# A fitted model's guesses for known or invented materials

Crystal & Space group & System & Theory & Remark & Result \\
\hline
BaSn(TaO4)2 & P-3, No. 147 & - & ML-DFT-r2SCAN & - & bulk modulus B 37.8 GPa \\
Cs5SbSe4F2 & Amm2, No. 38 & - & ML-DFT-r2SCAN & - & high-frequency dielectric constant ε_∞ (r2SCAN) 3.23 \\
AcPdIn & I-4, No. 82 & - & ML-DFT-r2SCAN & - & heat of formation -0.81 eV per atom \\
CaH2P2O7 & C2/c & Na on Ca's site & ML-DFT-HSE06 & further charges may be stable & acceptor level (-/0) above E_v 1.22 eV \\
amorphous SiO2–HfO2 dielectric stack incorporating a layer of Y–Ti–O with cation fractions of 75% Y and 25% Ti & - & - & ML-DFT-r2SCAN & a learned potential made the glass; this method failed a lab check; the HfO2 is largely crystalline & gate threshold voltage shift -0.276 V \\
silicon aluminum zirconium oxynitride glass (Al/(Si+Al+Zr) = 0.26, Zr/(Si+Al+Zr) = 0.15, N/(N+O) = 0.59) & - & - & ML-r2SCAN+rVV10 & a learned potential made the glass & density 3.40 g/cm^3 \\
CaU2O7 & I41/amd, No. 141 & - & ML-DFT-r2SCAN & - & electron band mass 10.8 m₀ \\
Li3Be2(PO4)F4 & R3, No. 146 & - & ML-DFT-r2SCAN & - & effective mass of holes 10.4 m₀ \\
Hf5CdCu2O12 & R-3m & (10-11) surface & ML-DFT-r2SCAN & - & ionization potential (IP) 5.20 eV \\
TiRu2Ge(150) surface & Cmcm, No. 63 & - & ML-DFT-r2SCAN & - & workfunction 4.41 eV \\
SnSiO4 & Cmmm & Si and Sn on each other's sites, charge: 0 & ML-DFT-r2SCAN & - & close anti-site pair energy 0.31 eV \\
Yb3Si5 on H-terminated diamond(110) & - & - & ML-r2SCAN with HSE06 band edges & this method failed a lab check & Schottky barrier Φ_n 4.26 eV \\
Fm-3m KI(100) on P-1 In4Sn3O12(001) & - & - & ML-r2SCAN+rVV10 & this method failed a lab check & work of separation 0.63 J m-2 \\
K2AuP & Cmcm, No. 63 & point defect Mn_{Au} & ML-r2SCAN+rVV10 with HSE06 band edges & further charges may be stable & donor level (0/+) above E_v 0.79 eV \\
SnTiO4 & I41md, No. 109 & point defect Ti_{Sn}, in the growth that favours it most & ML-r2SCAN with HSE06 band edges & further charges may be stable & formation energy (E_F = E_g/2) -0.02 eV \\
ZnFeThN3 & I4/mmm, No. 139 & - & ML-DFT-r2SCAN & - & predicted bandgap 0.26 eV \\
Si0.63La0.32Ta0.05O1.865 glass & - & - & ML-DFT-r2SCAN & a learned potential made the glass & predicted band gap including tail states 4.44 eV \\
CeNbN4 & P6/mmm, No. 191 & - & ML-DFT-r2SCAN & - & bulk resistivity at room temperature 67 uOhm cm \\
CaSnO3/K0.5Ag0.5Ta0.75Sb0.25O3, coherently strained to (001)-oriented K0.5Ag0.5Ta0.75Sb0.25O3 & - & - & an ML model of a dielectric-dependent hybrid + spin-orbit coupling & this method failed a lab check & conduction-band edge of K0.5Ag0.5Ta0.75Sb0.25O3 above that of CaSnO3 -0.36 eV \\
a-Al2O3 covered by MoRu, with 4.5 interfacial O atoms per nm² & - & - & ML-DFT-r2SCAN & a learned potential made the glass & unrelaxed W_ad 2.15 J m-2 \\
RaSrPaBiO6 & Pc & - & ML-DFT-HSE06 & - & predicted bandgap 4.03 eV \\
Cs2PtF6 & P-3m1 & - & ML-DFT-HSE06 & - & high-frequency dielectric constant 2.37 \\
RuPS & P21/c, No. 14 & point defect F_{S}, in the growth that favours it most & ML-r2SCAN with HSE06 band edges & further charges may be stable & formation energy (E_F = E_g/2) 2.19 eV \\
amorphous Ti0.8Zr0.2O2 on Si & - & - & ML-r2SCAN with hybrid band edges & a learned potential made the glass; this method failed a lab check & conduction-band offset ΔE_c (Ti0.8Zr0.2O2 relative to Si) 0.18 eV \\
SrCuCo2Br8 & Cmmm, No. 65 & - & ML-r2SCAN+U & - & effective mass of holes 2.32 m₀ \\
FeMn2 & P4/mmm, No. 123 & - & ML-DFT-r2SCAN & - & average linear thermal expansion coefficient at 300 K 14.2 ×10⁻⁶ K⁻¹ \\
chalcopyrite AgGaTe2(110) surface & - & - & an ML model of the study of adsorption in HSE06 (starting from r2SCAN's structures) & - & HSE06 adsorption energy of H 0.79 eV \\
F-43m NiMnSb(100) on R-3m Bi2Se3(0001) & - & - & ML-r2SCAN+rVV10 & this method failed a lab check & work of separation 1.60 J m-2 \\
Ta7WSi16(011) surface & P222, No. 16 & - & ML-RPBE & - & RPBE ΔE_ads(*H) -0.24 eV \\
LiSrYH4F2 & I4mm, No. 107 & point defect V_{H} & ML-DFT-HSE06 & further charges may be stable & donor level (0/+) above E_v 2.08 eV \\
LaInO3/SrTi0.25Zr0.75O3, coherently strained to (001)-oriented SrZrO3 & - & - & an ML model of a dielectric-dependent hybrid + spin-orbit coupling & this method failed a lab check & conduction-band edge of SrZr0.75Ti0.25O3 above that of LaInO3 -0.55 eV \\
Ac8V3PO2 & R-3c, No. 167 & - & ML-DFT-r2SCAN & - & heat of formation -0.95 eV per atom \\